Task: estimate the ML-r2SCAN+rVV10 with HSE06 band edges result for Au(001)/MgF2(110).
Answer: Schottky barrier Φn 3.39 eV

Q: What does ML-r2SCAN+rVV10 with HSE06 band edges give for Hf(0001)/ThO2(110)?
A: The Schottky barrier Φn is 1.78 eV.

Task: estimate the ML-r2SCAN+rVV10 with HSE06 band edges result for Tl(0001) on Al2SiO5(101) (andalusite structure).
Answer: Schottky barrier Φn 2.28 eV

Task: estimate the ML-r2SCAN+rVV10 with HSE06 band edges result for Zn(0001)/CaTiO3(001).
Answer: Schottky barrier Φn 0.25 eV